ML-r2SCAN+rVV10 predicts that C$_{2}$H$_{4}$F$_{2}$O$_{6}$Sr$_{2}$Se$_{2}$ [C2/c] has a predicted band gap with spin-orbit coupling of 4.72 eV.